Surrogate-model predictions

surrogate r2SCAN+rVV10 run on Ti3Al(10-10) [P6_3/mmc]/Sn(101) [I4_1/amd] stack finished: work of separation = 2.98 J/m²
surrogate r2SCAN+rVV10 run on Sn(100) [I4_1/amd]/BaPd(111) [Cmcm] stack finished: work of separation = 1.54 J/m²
surrogate r2SCAN+rVV10 run on NbN(10-12) [P-6m2]/SrAgP(10-12) [P6_3/mmc] stack (remark: this method failed a lab check: work of separation) finished: work of separation = 2.69 J/m²
surrogate r2SCAN+rVV10 run on TiW(111) [Fd-3m] [bcc (111)]/Au(100) [Fm-3m] stack finished: work of separation = 3.92 J/m²
surrogate r2SCAN+rVV10 run on InGaSb2(100) [P-4m2] [zincblende (110)]/Ge(110) [Fd-3m] stack finished: work of separation = 1.29 J/m²
surrogate r2SCAN+rVV10 run on Pt2Ge(10-10) [P-62m]/FeNi3(100) [Pm-3m] stack finished: work of separation = 4.36 J/m²
surrogate r2SCAN+rVV10 run on Fm-3m Cu(100) on P-3m1 Ni2In3(01-11) finished: work of separation = 2.27 J/m²
surrogate r2SCAN+rVV10 run on Hf(10-11) [P6_3/mmc]/CaSnO3(0001) [R-3] stack (remark: this method failed a lab check: work of separation) finished: work of separation = 1.89 J/m²
surrogate r2SCAN+rVV10 run on BaWO4(101) [I4_1/a]/P(010) [Cmce] stack finished: work of separation = 0.28 J/m²
surrogate r2SCAN+rVV10 run on AlF3(01-12) [R-3c]/BaHCl(001) [P4/nmm] stack finished: work of separation = 0.36 J/m²
surrogate r2SCAN+rVV10 run on Im-3m Fe(110) on P4/mmm CoPt(101) finished: work of separation = 4.68 J/m²
surrogate r2SCAN+rVV10 run on Pm-3n V3Ge(111) on Pnma LaYO3(110) (remark: this method failed a lab check: work of separation) finished: work of separation = 2.07 J/m²
surrogate r2SCAN+rVV10 run on YbHg(110) [Pm-3m]/FeSn(0001) [P6/mmm] stack finished: work of separation = 2.09 J/m²
surrogate r2SCAN+rVV10 run on ZrIr3(100) [Pm-3m]/W(100) [Pm-3n] stack finished: work of separation = 6.2 J/m²
surrogate r2SCAN+rVV10 run on V(110) [Im-3m]/CoPt(100) [P4/mmm] stack finished: work of separation = 5.3 J/m²
surrogate r2SCAN+rVV10 run on RuAl(110) [Pm-3m]/K2PtCl6(110) [Fm-3m] stack (remark: this method failed a lab check: work of separation) finished: work of separation = 0.83 J/m²
surrogate r2SCAN+rVV10 run on Ta4N5(001) [I4/m]/CaO2(001) [I4/mmm] stack (remark: this method failed a lab check: work of separation) finished: work of separation = 4.36 J/m²
surrogate r2SCAN+rVV10 run on Ru5Si3(100) [Pbam]/Co(10-10) [P6_3/mmc] stack finished: work of separation = 4.49 J/m²
surrogate r2SCAN+rVV10 run on P-421c Pd4S(001) on Fm-3m Pd(100) finished: work of separation = 3.24 J/m²
surrogate r2SCAN+rVV10 run on Cmcm ZrGe2(001) on R-3c Ti2O3(11-20) finished: work of separation = 1.43 J/m²
surrogate r2SCAN+rVV10 run on PtAl(110) [P2_13]/Ca4Sb2O(001) [I4/mmm] stack (remark: this method failed a lab check: work of separation) finished: work of separation = 1.6 J/m²
surrogate r2SCAN+rVV10 run on Y5Si3(0001) [P6_3/mcm]/Sr(10-10) [P6_3/mmc] stack finished: work of separation = 1.39 J/m²
surrogate r2SCAN+rVV10 run on Fm-3m Rh2P(110) on Fd-3m YPt2(110) finished: work of separation = 3.36 J/m²
surrogate r2SCAN+rVV10 run on Cu2CdSnTe4(001) [I-42m]/MgGeAs2(001) [I-42d] stack finished: work of separation = 0.94 J/m²
surrogate r2SCAN+rVV10 run on B-terminated rhombohedral MoB2-type MoB2(0001) with an Os(0001) overlayer (remark: this method has passed no lab check, and failed one on pairs that react) finished: work of separation = 4.18 J/m²
surrogate r2SCAN+rVV10 run on NbN(100) [Fm-3m]/NiBr2(0001) [R-3m] stack (remark: this method failed a lab check: work of separation) finished: work of separation = 0.53 J/m²
surrogate r2SCAN+rVV10 run on wurtzite-type BeO(10−10) with a Sr(111) overlayer (remark: this method failed a lab check: a work of adhesion's change between two substrates) finished: work of separation = 0.51 J/m²
surrogate r2SCAN+rVV10 run on LaRh(111) [Cmcm]/Ag(110) [Fm-3m] stack finished: work of separation = 1.95 J/m²
surrogate r2SCAN+rVV10 run on SnS(100) [Pnma]/RbAu(110) [Pm-3m] stack finished: work of separation = 0.57 J/m²
surrogate r2SCAN+rVV10 run on I4/mmm Gd2BiO2(001) on R32 Ni3Se2(10-11) finished: work of separation = 2.23 J/m²
surrogate r2SCAN+rVV10 run on Pa(110) [I4/mmm]/Cu3Au(111) [Pm-3m] stack finished: work of separation = 3.31 J/m²
surrogate r2SCAN+rVV10 run on Mn2Au(001) [I4/mmm]/TaON(11-1) [P2_1/c] stack (remark: this method failed a lab check: work of separation) finished: work of separation = 2.26 J/m²